Calculated results with some random noise added

A complex of C at a site normally held by O and Zr at a site normally held by Hf at nearest-neighbour separation in monoclinic HfO2 (P21/c) was studied in approximate HSE06 (remark: C_O–Zr_Hf(+6) has rearranged away from the named sites; C_O–Zr_Hf(+6) may not be converged), where its thermodynamic +6/+4 level above the valence band equals 2.59 eV.

C substituting for Si paired with a single Cl atom replacing C at nearest-neighbour distance in 4H-SiC (P63mc) was studied in approximate HSE06 (remark: C_Si–Cl_C can rearrange into a lower defect), where its transition level above valence band (+3/+2) equals 1.07 eV.

F on O's site next to Mg on Al's site in α-Al2O3 (R-3c) was studied in approximate HSE06, where its binding energy in the neutral charge state equals 8.37 eV.

Within approximate HSE06, B on the N sublattice in the first coordination shell of the H interstitial in h-BN (P63/mmc) is found to have an equilibrium binding energy at mid-gap of 2.3 eV.